Learned estimates of DFT results for known or invented materials (not simulated directly):

With ML-r²SCAN+rVV10, we obtain for the orthorhombic Co$_2$Si (001)/body-centered tetragonal In (101) interface a shortest distance across of 2.52 Å.

Calculations on the tetragonal Y$_2$BiO$_2$ (101)/monoclinic SrBi$_2$O$_4$ (100) interface with ML-r²SCAN+rVV10 yield a shortest distance across of 2.35 Å.

Calculations on the hexagonal Cr$_2$AlC (0001)/tetragonal CuAlS$_2$ (110) interface with ML-r²SCAN+rVV10 yield a shortest distance across of 2.26 Å.

Calculations on the orthorhombic BaSi$_2$O$_5$ (100)/orthorhombic AgCu$_2$PS$_4$ (010) interface with ML-r²SCAN+rVV10 yield a shortest distance across of 3.22 Å.

With ML-r²SCAN+rVV10, we obtain for P-4m2 InGaAs2(001) [zincblende (100)] on P42/mnm ZnF2(101) a shortest distance across of 2.10 Å.

Calculations on the tetragonal Ni$_2$B (211)/orthorhombic MoP$_2$ (010) interface with ML-r²SCAN+rVV10 yield a shortest distance across of 2.01 Å.

Calculations on Imm2 Cu2GeTe3(010) on Pm-3m BaSnO3(110), fit 4 with ML-r²SCAN+rVV10 yield a shortest distance across of 1.89 Å.

With ML-r²SCAN+rVV10, we obtain for the monoclinic Cu$_2$SiS$_3$ (010)/monoclinic LaVO$_4$ (010) interface a shortest distance across of 1.71 Å.

Calculations on Pm-3m ZrIr3(110) on C2/m SrBi2O4(100) with ML-r²SCAN+rVV10 yield a shortest distance across of 2.02 Å.

With ML-r²SCAN+rVV10, we obtain for the rock-salt MgO (100)/tetragonal PtS (100) interface a shortest distance across of 2.35 Å.

With ML-r²SCAN+rVV10, we obtain for Pm-3m ScRh3(110) on P63mc ZnO(11-20), fit 2 a shortest distance across of 2.02 Å.

Calculations on the tetragonal Ba$_4$Sb$_2$O (001)/pyrochlore Ca$_2$Nb$_2$O$_7$ (110) interface with ML-r²SCAN+rVV10 yield a shortest distance across of 2.46 Å.